ML estimates for possibly hypothetical materials (not simulated directly).

ML-HSE gives orthorhombic WRhGe in Pnma an estimated band gap of 0.0 eV. ML-HSE predicts that V3Ni20P6 in Fm-3m has an estimated band gap of 0.0 eV. ML-HSE predicts that triclinic K2Al3H12O5F13 in P1 has an estimated band gap of 8.6 eV. ML-HSE gives orthorhombic PbSnO3 in Pba2 an estimated band gap of 3.1 eV. ML-HSE predicts that rhombohedral NdTaC2 in R-3m (remark: 4f levels left out) has an estimated band gap of 0.0 eV. ML-HSE predicts that Sr3Au2Sn2 in C2/m has an estimated band gap of 0.0 eV. ML-G0W0 with spin-orbit coupling gives orthorhombic Sc3VO7 in C222_1 an estimated band gap of 3.0 eV. ML-HSE predicts that C12H12N10O10Bi2Zn in P-1 has an estimated band gap of 4.5 eV. ML-HSE gives triclinic CsFeH4P4O14 in P-1 an estimated band gap of 4.4 eV. ML-DD-RSH-CAM with spin-orbit coupling gives monoclinic BaSrMnS3 in C2/m an estimated band gap of 3.3 eV. ML-HSE predicts that Ag3PO4 in Ccc2 has an estimated band gap of 1.8 eV. ML-HSE gives BeSiNP in Cc an estimated band gap of 2.5 eV. ML-HSE predicts that orthorhombic CaCo3Mn4O12 in Pccn has an estimated band gap of 1.6 eV. ML-HSE predicts that orthorhombic PdTi6As4 in Cmcm has an estimated band gap of 0.0 eV. an ML model of an optimally tuned hybrid with spin-orbit coupling gives triclinic Sn(OH)Cl in P-1 an estimated band gap of 4.2 eV. ML-HSE gives Li6TiZr2N6 in Ima2 an estimated band gap of 3.2 eV.